Tl4ZnGeSe4S4 (space group P1), neutral sulfur vacancy, S-rich; ML-r2SCAN+rVV10; formation energy 1.1 eV
interface of NaTaxNb1−xO3 (x = 0.25) with BiScO3, strained to LSAT (001); an ML model of a dielectric-dependent hybrid + SOC (remark: this method failed a lab check); hole barrier from the first layer into the second -1.1 eV
SmZn6 (space group Cmcm), (100) surface; ML-r2SCAN; surface energy 1.2 J/m²
amorphous Sb88Ta12 oxide; ML-r2SCAN (remark: a learned potential made the glass); predicted gap with tail states 2.5 eV
NY on amorphous ZrO2; ML-r2SCAN (remark: a learned potential made the glass); unrelaxed work of separation 2.6 J/m²
(0 1 0) Sr2CrRuO6 surface (space group Cmc21); ML-r2SCAN; surface energy 1.1 J/m²
C9H10AgNO3 (space group P21); ML-r2SCAN (remark: without LO-TO splitting); highest zone-center phonon frequency 3372 cm⁻¹
CsPo4Bi4SbS8 (space group P21); ML-r2SCAN+rVV10; mean electron effective mass 0.3 electron masses
Zn4InGa7Si4N16 (space group P-1); ML-r2SCAN; formation energy -0.7 eV per atom
Sr(111) on matlockite-structured LaOCl(001); ML-r2SCAN+rVV10 with HSE06 band edges; electron barrier 0.5 eV
Sc2TiAg3 (space group P4/mmm); ML-r2SCAN; shear modulus 33 GPa
Mg3Zn3Te3Se2S (space group P3m1), hydrogen interstitial defect; an ML model of the study of a defect (r2SCAN, against HSE06's band edges) (remark: further charges may be stable); defect's formation energy in mid-gap, under the growth that favours it 1.5 eV